Surrogate-model predictions

| crystal | space group | case | functional | remark | result |
|---|---|---|---|---|---|
| rutile tin dioxide | - | complex formed by Al replacing Sn and Cu replacing Sn (AlSn–CuSn) | ML-HSE | shallow levels aren't counted | (+/0) donor level above the valence band 0.34 eV |
| zinc-blende GaAs | F-43m | Ba on Ga's site next to Zr on Ga's site | estimated HSE | shallow levels aren't counted | (+/0) donor level above the valence band 0.14 eV |
| beta-gallium oxide | - | complex formed by In replacing Ga and Cu in an interstitial position (In_Ga–Cu_i) | estimated HSE | shallow levels aren't counted | (+/−) transition level above the valence band 4.05 eV |
| cubic scandium oxide | - | complex formed by C replacing O and Se replacing O (CO–SeO) | surrogate HSE | shallow levels aren't counted | (4+/2+) transition level above the valence band 2.67 eV |
| orthorhombic disilicon dinitride oxide | Cmc2_1 | complex formed by Mo replacing Si and an O-on-N antisite defect (MoSi–ON) | ML-HSE | shallow levels aren't counted | (2+/+) double donor level above the valence band 1.09 eV |
| rhombohedral perovskite lanthanum aluminate | - | complex formed by Ga replacing Al and Zn replacing Al (GaAl–ZnAl) | surrogate HSE | shallow levels aren't counted | (2+/+) double donor level above the valence band 0.16 eV |
| alpha-quartz germanium dioxide | P3_121 | complex formed by Sn replacing Ge and Ti replacing Ge (SnGe–TiGe) | ML-predicted HSE | shallow levels aren't counted | (+/0) donor level above the valence band 0.44 eV |
| aluminum arsenide | - | complex formed by Na replacing Al and Sc replacing Al (NaAl–ScAl) | ML-HSE | shallow levels aren't counted | (0/−) acceptor level above the valence band 0.5 eV |
| bixbyite indium oxide | Ia-3 | complex formed by S replacing O and H in an interstitial position (S_O–H_i) | surrogate HSE | shallow levels aren't counted | (7+/5+) transition level above the valence band 0.38 eV |
| HfO2 | Pca21 | C on Hf's site next to F on O's site | ML-predicted HSE | shallow levels aren't counted | (5−/6−) transition level above the valence band 5.92 eV |
| theta-alumina | C2/m | complex formed by As replacing O and Nb replacing Al (AsO–NbAl) | ML-estimated HSE | shallow levels aren't counted | (+/0) donor level above the valence band 3.96 eV |
| alpha-quartz SiO2 | P3221 | K on Si's site next to Sb on Si's site | surrogate HSE | shallow levels aren't counted | (0/−) acceptor level above the valence band 2.79 eV |
| wurtzite AlN | P63mc | Na on Al's site next to interstitial K | ML-estimated HSE | shallow levels aren't counted | (+/0) donor level above the valence band 0.78 eV |
| hexagonal boron nitride | - | complex formed by a N-on-B antisite defect and Sn replacing B (NB–SnB) | ML-predicted HSE | shallow levels aren't counted | (−/2−) double acceptor level above the valence band 5.39 eV |
| HfZrO4 | Pc | Sb on Hf's site next to interstitial Hf, an ordered alloy | ML-predicted HSE | shallow levels aren't counted | (0/−) acceptor level above the valence band 4.73 eV |
| gallium nitride | - | complex formed by C replacing N and C in an interstitial position (C_N–C_i) | ML-HSE | shallow levels aren't counted | (2+/+) double donor level above the valence band 0.1 eV |